non-crystalline Co0.38Ag0.24Mo0.22N0.16 by ML-r2SCAN (remark: a learned potential made the glass; the modulus is about 15% above a fully relaxed glass's) -> tensile modulus 106 GPa
LaAlO3 [Pcca] by ML-r2SCAN, quasi-harmonic to first order -> direction-averaged linear expansion coefficient α_L(300 K) computed with the r2SCAN functional 6 ×10⁻⁶ K⁻¹
non-crystalline Si0.44Al0.3Ta0.26O1.98 by ML-r2SCAN (remark: a learned potential made the glass) -> per-atom formation energy -3.0 eV per atom
InAl3P4 [P-43m], In migration by the interstitial mechanism, charge: 3, path: the easiest by ML-HSE06 on a learned potential's paths -> barrier height for migration 1.1 eV
Cd4MgTe5(11-20) surface [R3m, no. 160] by ML-r2SCAN+rVV10 -> specific surface energy 0.4 J m-2
CaF5Fe(001) surface [C2/c, no. 15], from the bulk band edges by ML-r2SCAN+U -> valence band maximum below the vacuum level 8.8 eV
Nb2O4Sr [Pbcm, no. 57] by ML-r2SCAN -> conduction-band effective mass 1.2 m₀
Al7As7Si4 [P3m1, no. 156] by ML-r2SCAN -> conduction-band effective mass 0.4 m₀
AcLaTl2Se6 [P63mc] by ML-r2SCAN+rVV10 -> G 12 GPa
Fm-3m KBr(100) on F-43m BeSe(110) by ML-r2SCAN+rVV10 (remark: this method failed a lab check) -> W_sep 0.1 J m-2
HgO2Zn [Pban, no. 50] by ML-r2SCAN -> static dielectric constant κ 9
RhS2Se3Y6 [C2/m, no. 12] by ML-PBEsol -> formation energy from the elements -1.8 eV per atom
crystalline Hf3Ta/a-HfSiO4 stack by ML-r2SCAN (remark: a learned potential made the glass; this method failed a lab check) -> effective work function (EWF) 3.9 eV
Au (001) bonded to LaGaO3 (120) by ML-r2SCAN+rVV10 with HSE06 band edges -> Schottky barrier Φ_n 2.9 eV
Cl3Fe4Hg4I9 [R3m, no. 160] by ML-r2SCAN+rVV10 -> conduction-band effective mass 5 m₀
SrIrZn3 [P4/nmm] by ML-r2SCAN -> ħω_p 4.2 eV